Estimates, from a fitted model

For each compound: ML-estimated elastic constant C11 [GPa]; ML-estimated formation energy [eV per atom]; ML-estimated melting point [K]; ML-estimated Debye θ [kelvin]; ML-estimated volume per atom [Å³ per atom]
Sb2PdPt is 160, -0.54, 1138, 200, 20.1
Sm$_{2}$Sn$_{2}$O$_{5}$ is 130, -2.75, 1640, 300, 16.88
Al$_{0.79}$Sc$_{0.21}$N is 320, -1.71, 2355, 800, 10.96
Sm$_{0.1}$Ar$_{0.9}$ is 9, -0.68, 180, 110, 39.6
ScAlCu$_{2}$ is 150, -0.41, 1420, 380, 14.83
PrAlCo (space group P$\bar{6}$2m) is 110, -0.38, 1226, 270, 19.48
lead monofluoride is 77, -1.60, 721, 150, 19.82
NbSb is 220, -0.38, 1944, 340, 20.7
Lu$_{2}$BiBr$_{9}$ is 32, -1.59, 838, 130, 33.7
C$_{0.94}$N$_{0.06}$ is 340, 0.06, 1729, 950, 9.07
TeNi$_{4}$ is 200, -0.11, 1348, 290, 12.87
F$_{0.12}$H$_{1.88}$ is 2.9, -0.06, 45.2, 170, 11.54
Al0.8Fe6.32W0.792Ti0.088 is 220, -0.05, 1574, 410, 12.30
Zn0.74Fe0.045Mn0.135Mg0.08Cr1.99O4 is 260, -2.31, 2242, 570, 10.45
Cd$_{2}$Sn is 67, -0.01, 522, 180, 25.5
Mo$_{0.26}$Rh$_{0.74}$ is 460, -0.23, 2101, 470, 13.97